Estimated by a model fitted to DFT

Crystal	Symmetry	System	Method	Result
fcc Pt	-	Pd_Pt–V_Pt complex	ML-r2SCAN	long-range migration barrier 1.45 eV
zinc-blende AlAs	-	interstitial Si atoms carrying total charge 0	ML-estimated HSE06	migration enthalpy 0.92 eV
SiO2	-	Cu interstitial carrying total charge -1, α-quartz	estimated HSE06	activation energy for migration 0.22 eV
TiO2	I41/amd	Si_O with a neighbouring V_O in the 0 charge state, anatase	ML-predicted HSE06	migration barrier 2.34 eV
MoS2	P63/mmc	migration of interstitial ruthenium, bulk 2H, charge +2	surrogate r2SCAN	activation energy for migration 1.42 eV
orthorhombic YF3	-	Ta_i [0]	ML-estimated HSE06	diffusion barrier 1.12 eV
Ge	Fd-3m	Sn migration by the vacancy mechanism, diamond-cubic, on Ge's site, paired with a vacancy of Ge, charge 0	estimated HSE06	hopping barrier for long-range diffusion 1.15 eV
Al2O3	C2/m	interstitial Mo diffusion, θ-phase, charge +1	ML-r2SCAN	rate-limiting migration barrier 0.54 eV
Si	Fd-3m	Cd atom at an interstitial site in charge state +2, diamond-cubic	ML-estimated r2SCAN	kinetic barrier to long-range diffusion 0.48 eV
zinc-blende ZnSe	-	As_int(+1)	ML-predicted HSE06	migration barrier 0.63 eV
hafnon, HfSiO4	-	Au_i, q = 0	surrogate r2SCAN	hopping barrier for long-range diffusion 0.25 eV
bixbyite In2O3	-	W interstitial with charge +1	ML-predicted HSE06	migration energy 1.79 eV
CdTe	F-43m	diffusing La interstitials, q = +3, zinc-blende	surrogate r2SCAN	migration barrier 1.06 eV
Ga2O3	-	Si atom at an interstitial site, q = 0, β-phase	estimated HSE06	migration energy 0.64 eV
rhombohedral LiTaO3	-	As_O + V_O complex, q = +1	ML-estimated r2SCAN	migration barrier 2.43 eV
ZrSiO4	-	Hf atom at an interstitial site with charge +4, zircon-type	surrogate HSE06	long-range migration barrier 1.16 eV
GaP	F-43m	migration of interstitial W, zinc-blende, charge +4	surrogate r2SCAN	energy barrier for diffusion (excluding formation) 1.98 eV
Y2O3	Ia-3	W interstitial [+1], bixbyite	ML-predicted r2SCAN	migration barrier 1.84 eV
Ta	Im-3m	In_Ta with a neighbouring V_Ta, bcc	surrogate r2SCAN	kinetic barrier to long-range diffusion 1 eV
fluorite CaF2	-	Cr_i, q = +3	ML-r2SCAN	kinetic barrier to long-range diffusion 2.4 eV
BN	P63/mmc	migration of interstitial Pd, hexagonal, charge +2	ML-r2SCAN	hopping barrier for long-range diffusion 0.48 eV
InP	-	W_int^+2, zinc-blende	estimated r2SCAN	migration barrier 1.17 eV
ZnTe	F-43m	tungsten migration by the interstitial mechanism, zinc-blende, charge 0	estimated r2SCAN	migration enthalpy 1.15 eV
4H-SiC	-	+2 state of diffusing Ta interstitials	surrogate HSE06	hopping barrier for long-range diffusion 1.98 eV